Calculated results with some random noise added

compound & space group & case & method & remark & result \\
\hline
theta-Al2O3 & - & Ga at an Al site paired with a vacant O site & approximate HSE06 & - & binding energy (positive if they attract) (Ga_Al(0) + v_O(-1) → Ga_Al–v_O(-1)) 1.58 eV \\
diamond cubic Si & Fd-3m & nearest-neighbor pair of a C_i interstitial and substitutional nitrogen on the silicon sublattice & approximate HSE06 & - & binding energy (positive if they attract) (between neutral defects) 3.15 eV \\
β-Si3N4 & - & single O interstitial paired with one O atom in an interstitial position at nearest-neighbour distance & approximate HSE06 & O_i–O_i can rearrange into a lower defect; the host may rearrange around O_i(-2) & binding energy (positive if they attract) (Fermi level at mid-gap) 0.7 eV \\
NiSi2 & - & He interstitial, fluorite-type & approximate r2SCAN & - & migration barrier (in all three dimensions) 3.89 eV \\
wurtzite GaN & - & nearest-neighbor pair of silicon on the gallium site and an iron atom occupying a gallium site & approximate HSE06 & - & thermodynamic +1/0 level above the valence band 2.06 eV \\
zinc-blende ZnSe & - & vacancy on the Zn sublattice and one N atom in place of a host Se atom side by side & approximate HSE06 & N_Se–v_Zn can rearrange into a lower defect & binding energy for E_F pinned at the conduction band's bottom -1.51 eV \\
wurtzite AlN & - & Li in place of one Al atom paired with Si on the Al site & approximate HSE06 & - & 0/-1 thermodynamic level (from VBM) 1.24 eV \\
HfZrO4 & Pc & complex of a Mg_Hf substitution and a missing O atom, an ordered alloy & approximate HSE06 & the host may rearrange around Mg_Hf(0) & neutral complex dissociation energy 6.95 eV \\